{"formula": "non-crystalline 24.2Al₂O₃-43.5HfO₂-32.3TiO₂ (mol%)", "xc": "ML-r²SCAN with HSE06's shift", "remark": "a learned potential made the glass; this method failed a lab check", "estimated optical gap E_opt from Tauc extrapolation [eV]": 4.32}
{"formula": "non-crystalline Te₈Se₉₂", "xc": "ML-r²SCAN with HSE06's shift", "remark": "a learned potential made the glass; this method failed a lab check", "estimated optical gap E_opt from Tauc extrapolation [eV]": 1.29}
{"formula": "non-crystalline La₀.₆₈Sc₀.₃₂ON₀.₃₃₃", "xc": "ML-r²SCAN with HSE06's shift", "remark": "a learned potential made the glass; this method failed a lab check", "estimated optical gap E_opt from Tauc extrapolation [eV]": 3.18}
{"formula": "non-crystalline Ge₀.₆₆Y₀.₃₄O₀.₈₄N₀.₆₆", "xc": "ML-r²SCAN with HSE06's shift", "remark": "a learned potential made the glass; this method failed a lab check", "estimated optical gap E_opt from Tauc extrapolation [eV]": 3.58}
{"formula": "amorphous Al46Se54", "xc": "ML-r²SCAN with HSE06's shift", "remark": "a learned potential made the glass; this method failed a lab check", "estimated optical gap E_opt from Tauc extrapolation [eV]": 2.70}
{"formula": "non-crystalline 75La₂O₃-25Bi₂O₃ (mol%)", "xc": "ML-r²SCAN with HSE06's shift", "remark": "a learned potential made the glass; this method failed a lab check", "estimated optical gap E_opt from Tauc extrapolation [eV]": 3.48}
{"formula": "non-crystalline Sn₃₃Se₆₇", "xc": "ML-r²SCAN with HSE06's shift", "remark": "a learned potential made the glass; this method failed a lab check", "estimated optical gap E_opt from Tauc extrapolation [eV]": 0.98}
{"formula": "non-crystalline 76.7SiO₂-16.3K₂O-7TiO₂ (mol%)", "xc": "ML-r²SCAN with HSE06's shift", "remark": "a learned potential made the glass; this method failed a lab check", "estimated optical gap E_opt from Tauc extrapolation [eV]": 4.72}
{"formula": "non-crystalline 61La₂O₃-29.5Ta₂O₅-9.5BaO (mol%)", "xc": "ML-r²SCAN with HSE06's shift", "remark": "a learned potential made the glass; this method failed a lab check", "estimated optical gap E_opt from Tauc extrapolation [eV]": 5.13}
{"formula": "non-crystalline As₆₃Se₁₅Te₂₂", "xc": "ML-r²SCAN with HSE06's shift", "remark": "a learned potential made the glass; this method failed a lab check", "estimated optical gap E_opt from Tauc extrapolation [eV]": 0.84}
{"formula": "non-crystalline Sb₃₂Ge₈Se₆₀", "xc": "ML-r²SCAN with HSE06's shift", "remark": "a learned potential made the glass; this method failed a lab check", "estimated optical gap E_opt from Tauc extrapolation [eV]": 1.44}
{"formula": "non-crystalline 40.7Ta₂O₅-36.3Nb₂O₅-23GeO₂ (mol%)", "xc": "ML-r²SCAN with HSE06's shift", "remark": "a learned potential made the glass; this method failed a lab check", "estimated optical gap E_opt from Tauc extrapolation [eV]": 4.37}